Approximate values: calculated results with some random noise added.

At the approximate HSE06 hybrid DFT level, the metastable transition level below conduction band (+3/+2) for Ga on Cd's site next to a vacancy of Te in zinc-blende CdTe (F-43m) is about 1.13 eV.
For the Mg_{Ti}-Mg_{Ti} complex in rutile TiO₂ (P4₂/mnm) (remark: sensitive to the host's soft mode), we find the approximate HSE06 hybrid DFT metastable transition level below conduction band (-1/-2) to be 2.51 eV.
Result for Ta on Hf's site in HfZrO4 (Pc, an ordered alloy), approximate HSE06 hybrid DFT level, metastable transition level below conduction band (-1/-2): 0.6 eV.
For the C_{O}-Al_{Ga} complex in monoclinic Ga₂O₃ (remark: Al_Ga–C_O(+2) has rearranged away from the named sites; the host may rearrange around Al_Ga–C_O(+2)), the metastable transition level below conduction band (+3/+2) at the approximate HSE06 hybrid DFT level of theory is 1.7 eV.
The approximate HSE06 hybrid DFT functional places the metastable transition level below conduction band (-1/-2) for the Hᵢ-Mg_{B} complex in c-BN at about 1.8 eV.
In approximate HSE06 hybrid DFT, the metastable transition level below conduction band (0/-1) associated with the S_{O}-N_{O} complex in monoclinic Ga₂O₃ is 1.82 eV.
Going by approximate HSE06 hybrid DFT, the metastable transition level below conduction band (+2/+1) for N_{O} in hexagonal La₂O₃ (remark: the host may rearrange around N_O(+2)) should be 3.20 eV.
For the W_{Hf}-C_{O} complex in ordered Hf₀.₅Zr₀.₅O₂ (Pc, ordered alloy), we find the approximate HSE06 hybrid DFT metastable transition level below conduction band (+3/+2) to be 3.78 eV.
System: the Hᵢ-V_{O} complex in rhombohedral perovskite LaAlO₃; functional: approximate HSE06 hybrid DFT; metastable transition level below conduction band (+3/+2): about 1.67 eV.
Entry for the Mg_{Hf}-C_{O} complex in ferroelectric orthorhombic HfO₂: approximate HSE06 hybrid DFT metastable transition level below conduction band (+1/0) = 2.9 eV.
Using approximate HSE06 hybrid DFT, we find that the metastable transition level below conduction band (+2/+1) for the V_{As}-Sn_{Ga} complex in GaAs (remark: Sn_Ga–v_As can rearrange into a lower defect) is 0.5 eV.
